compound & space group & functional & SOC-induced valence-band spin splitting [meV] \\
\hline
C$_{16}$H$_{22}$V$_2$O$_5$ & P1 & ML-r²SCAN + spin-orbit coupling & 0.1 \\
Ba$_4$ZrAs$_4$ & P$\bar{1}$ & ML-r²SCAN + spin-orbit coupling & 0.0 \\